Estimated by a model fitted to DFT

## beta-Si₃N₄ (P6₃/m, hexagonal), C–Sn defect pair (C_N–Sn_Si)
estimated hybrid DFT (HSE06) results
remark: shallow levels aren't counted
ε(0/+1) − E_v: 1.29 eV

## monoclinic HfO2 (P21/c), Ba on Hf's site next to interstitial N
surrogate hybrid DFT (HSE06) results
remark: shallow levels aren't counted
ε(+1/+3) − E_v: 0.85 eV

## wurtzite GaN, Fe–Ti defect pair (Fe_Ga–Ti_Ga)
ML-hybrid DFT (HSE06) results
remark: shallow levels aren't counted
ε(0/+1) − E_v: 2.11 eV

## molybdenite (MoS₂) (P6₃/mmc, hexagonal), Ge–Li defect pair (Ge_Mo–Li_Mo)
ML-predicted hybrid DFT (HSE06) results
remark: shallow levels aren't counted
ε(-3/-2) − E_v: 1.13 eV

## h-BN (P6₃/mmc, hexagonal), vacancy–F defect pair (V_N–Fᵢ)
ML-predicted hybrid DFT (HSE06) results
remark: shallow levels aren't counted
ε(0/+1) − E_v: 0.51 eV

## HfSiO4 (I41/amd), Mg on Si's site next to Zn on Hf's site
ML-estimated hybrid DFT (HSE06) results
remark: shallow levels aren't counted
ε(-1/0) − E_v: 1.13 eV

## zinc-blende GaAs (F4̄3m, cubic), Cu–Ni defect pair (Cuᵢ–Niᵢ)
estimated hybrid DFT (HSE06) results
remark: shallow levels aren't counted
ε(-1/+1) − E_v: 1.29 eV

## diamond-cubic Ge, C–Ni defect pair (Cᵢ–Niᵢ)
surrogate hybrid DFT (HSE06) results
remark: shallow levels aren't counted
ε(0/+1) − E_v: 0.01 eV

## rutile SnO₂, P–F defect pair (P_O–Fᵢ)
ML-hybrid DFT (HSE06) results
remark: shallow levels aren't counted
ε(-1/0) − E_v: 2.64 eV

## zincite (ZnO), Ag–vacancy defect pair (Ag_Zn–V_Zn)
ML-predicted hybrid DFT (HSE06) results
remark: shallow levels aren't counted
ε(-1/0) − E_v: 0.87 eV

## zinc-blende ZnS (F-43m), F on S's site next to Na on Zn's site
ML-hybrid DFT (HSE06) results
remark: shallow levels aren't counted
ε(-2/0) − E_v: 3.14 eV

## hexagonal La2O3 (P-3m1), Ge on La's site next to interstitial Co
estimated hybrid DFT (HSE06) results
remark: shallow levels aren't counted
ε(+3/+4) − E_v: 1.43 eV

## low quartz (SiO₂), As–Cu defect pair (As_Si–Cuᵢ)
ML-estimated hybrid DFT (HSE06) results
remark: shallow levels aren't counted
ε(0/+1) − E_v: 3.1 eV

## sapphire (Al₂O₃), Ca–Sn defect pair (Ca_Al–Sn_Al)
ML-predicted hybrid DFT (HSE06) results
remark: shallow levels aren't counted
ε(-2/0) − E_v: 6.21 eV

## wurtzite AlN (P6₃mc, hexagonal), Cl–Sn defect pair (Cl_N–Sn_Al)
ML-hybrid DFT (HSE06) results
remark: shallow levels aren't counted
ε(-1/0) − E_v: 5.12 eV

## cubic Y₂O₃ (Ia3̄, cubic), Na–vacancy defect pair (Na_Y–V_Y)
ML-estimated hybrid DFT (HSE06) results
remark: shallow levels aren't counted
ε(-1/0) − E_v: 1.34 eV

## InGaZnO4 (P2/m), Fe on In's site next to a vacancy of Ga, an ordered alloy
ML-predicted hybrid DFT (HSE06) results
remark: shallow levels aren't counted
ε(0/+1) − E_v: 0.42 eV

## diamond (C), B–Pt defect pair (B_C–Pt_C)
ML-estimated hybrid DFT (HSE06) results
remark: shallow levels aren't counted
ε(-3/-2) − E_v: 5.24 eV

## diamond cubic Si (Fd-3m), Pt on Si's site next to interstitial N
ML-estimated hybrid DFT (HSE06) results
remark: shallow levels aren't counted
ε(-1/0) − E_v: 0.69 eV

## rhombohedral perovskite AlLaO₃, Sc–vacancy defect pair (Sc_La–V_La)
ML-hybrid DFT (HSE06) results
remark: shallow levels aren't counted
ε(+1/+2) − E_v: 0.19 eV

## rutile TiO₂, In–Na defect pair (In_Ti–Naᵢ)
estimated hybrid DFT (HSE06) results
remark: shallow levels aren't counted
ε(0/+1) − E_v: 0.31 eV

## c-In₂O₃, B–Si defect pair (B_In–Si_In)
estimated hybrid DFT (HSE06) results
remark: shallow levels aren't counted
ε(+1/+2) − E_v: 0.76 eV

## HfZrO4 (Pc), Mn on Hf's site next to a vacancy of Hf, an ordered alloy
surrogate hybrid DFT (HSE06) results
remark: shallow levels aren't counted
ε(-4/-2) − E_v: 2 eV

## 4H-SiC (P63mc), Si on C's site next to a vacancy of C
ML-predicted hybrid DFT (HSE06) results
remark: shallow levels aren't counted
ε(+1/+2) − E_v: 1.49 eV

## β-Ga2O3 (C2/m), Li on Ga's site next to interstitial Cu
surrogate hybrid DFT (HSE06) results
remark: shallow levels aren't counted
ε(0/+1) − E_v: 1.13 eV

## tetragonal TiSrO₃, Cu–Si defect pair (Cu_Ti–Si_Ti)
ML-estimated hybrid DFT (HSE06) results
remark: shallow levels aren't counted
ε(0/+1) − E_v: 0.41 eV

## monoclinic ZrO₂ (P2₁/c, monoclinic), Ba–Cl defect pair (Ba_Zr–Clᵢ)
ML-predicted hybrid DFT (HSE06) results
remark: shallow levels aren't counted
ε(-1/+1) − E_v: 1.53 eV

## CaF₂ (Fm3̄m, cubic), Zn–H defect pair (Zn_Ca–Hᵢ)
estimated hybrid DFT (HSE06) results
remark: shallow levels aren't counted
ε(+1/+2) − E_v: 0.68 eV

## cubic GaP, Ag–F defect pair (Ag_Ga–Fᵢ)
ML-hybrid DFT (HSE06) results
remark: shallow levels aren't counted
ε(0/+1) − E_v: 0.03 eV

## tungstenite (WS₂) (P6₃/mmc, hexagonal), Mg–Nb defect pair (Mg_W–Nb_W)
ML-hybrid DFT (HSE06) results
remark: shallow levels aren't counted
ε(-4/-3) − E_v: 1.4 eV

## rutile GeO2 (P42/mnm), Sb on Ge's site next to interstitial K
ML-estimated hybrid DFT (HSE06) results
remark: shallow levels aren't counted
ε(0/+2) − E_v: 3.68 eV

## cubic InP (F4̄3m, cubic), Ga–Cr defect pair (Ga_In–Crᵢ)
ML-estimated hybrid DFT (HSE06) results
remark: shallow levels aren't counted
ε(+1/+2) − E_v: 0.43 eV